Q: What does ML-r²SCAN+rVV10 give for the (3-11) face of Li2SrCr2Se5 in P1?
A: The ionization potential (IP) is 4.8 eV.

Task: estimate the ML-DFT-r2SCAN result for the (100) face of Ga9Te3As3Se2S4 in Cmm2.
Answer: ionization potential (IP) 5.8 eV

Task: estimate the ML-DFT-r2SCAN result for the (100) face of Ba12Al14Se33 in I-4.
Answer: ionization potential (IP) 5.1 eV

Q: What does ML-r²SCAN+U give for the (001) face of Lu2CuO4 in P4/ncc?
A: The ionization potential (IP) is 6.1 eV.

Q: What does ML-r²SCAN+rVV10 give for the (0001) face of Si8Sb6As8Te9 in P312?
A: The ionization potential (IP) is 4.8 eV.

Q: What does ML-r²SCAN+rVV10 give for the (102) face of Ca15Mg6Sb4As2S12 in C2/m?
A: The ionization potential (IP) is 3.8 eV.

Task: estimate the ML-DFT-r2SCAN result for the (210) face of AgAsS in Pnma.
Answer: ionization potential (IP) 5.2 eV

Task: estimate the ML-DFT-r2SCAN result for the (0001) face of SrCdHf2O6 in R-3.
Answer: ionization potential (IP) 5.7 eV

Q: What does ML-DFT-r2SCAN give for the (130) face of SnSiSe4 in I-4?
A: The ionization potential (IP) is 5.9 eV.

Task: estimate the ML-DFT-r2SCAN result for the (11-20) surface of Mg4CdTe5 in P3m1.
Answer: ionization potential (IP) 5.9 eV

Task: estimate the ML-r²SCAN+rVV10 result for the (100) face of K2Ca4Ti5O14Cl2 in Fmm2.
Answer: ionization potential (IP) 6.6 eV

Q: What does ML-DFT-r2SCAN give for the (0001) face of KZnP in P63/mmc?
A: The ionization potential (IP) is 1.2 eV.

Q: What does ML-r²SCAN+U give for the (011) face of FeGaRh2O6 in Pmma?
A: The ionization potential (IP) is 5.5 eV.

Q: What does ML-DFT-r2SCAN give for the (102) face of Cs2Sr2TiV2O10 in Fmm2?
A: The ionization potential (IP) is 4.9 eV.

Q: What does ML-DFT-r2SCAN give for the (001) face of Li5AsO5 in P-1?
A: The ionization potential (IP) is 5.4 eV.

Task: estimate the ML-DFT-r2SCAN result for the (001) surface of K10Po7Al12O36 in C2/m.
Answer: ionization potential (IP) 4.3 eV